About these data: all values are estimated by a machine-learned model of the named method and are neither calculated nor measured. Some random noise has been added.

Our ML-estimated HSE06 estimate of the complex binding energy (sum of the two neutral formation energies minus that of the neutral pair) for the nearest-neighbour configuration of the Ru interstitial and a single S interstitial in ZnS is 2.31 eV.
Question: For an interstitial Nb atom in the interfacial region of HfGe/Si(001) (remark: an idealized interface), what is the segregation energy per dopant atom in ML-estimated r2SCAN? Answer: about -3.0 eV.
The value we adopt for the ML-estimated r2SCAN relaxed film-substrate work of separation of an overlayer of Tl(0001) on Li2SiO3(100) (lithium metasilicate structure) with a sheet density of 3.0e14 B atoms per cm² at the buried interface (remark: not checked against measurements) is about 0.3 J/m².
With ML-estimated r2SCAN, the best-site segregation energy (interface minus semiconductor interior) for Be on the Si sublattice where amorphous La0.6Sc0.4O1.5 meets SiGe(001) (remark: an idealized interface; a learned potential made the glass) is -0.4 eV.
In the case of the Li_i defect in the first coordination shell of an extra S atom between lattice sites in Si, the pairing energy (isolated neutral defects minus neutral pair, positive if bound) from ML-estimated HSE06 is about 0.8 eV.
For the nearest-neighbour pair of Sb on the N sublattice and an interstitial Zr atom in orthorhombic Si2N2O, the ML-estimated HSE06 defect binding energy (pair and separate parts all uncharged, positive means bound) is 0.5 eV.
